Calculated results with some random noise added

{"compound": "corundum (aluminum oxide)", "system": "pair made of a substitutional Y impurity at the Al site and a substitutional Zn impurity at the Al site", "method": "approximate HSE06", "binding energy (positive if they attract) (Fermi level at the conduction band's bottom) [eV]": -0.23}